Crystal & Space group & Case & Functional & Ionisation energy [eV] \\
\hline
F$_{6}$TiTl(010) surface & Pmn2$_{1}$, orthorhombic & from the bulk band edges & ML-r²SCAN & 8.72 \\
CsNa2VS4 & I-42m & (101) surface, from the bulk band edges & ML-r²SCAN & 4.77 \\
PbS & Fm-3m & (100) surface, from the bulk band edges & ML-r2SCAN+rVV10 & 4.28 \\
CaBe2P2 & P-3m1 & (0001) surface, from the bulk band edges & ML-HSE & 4.95 \\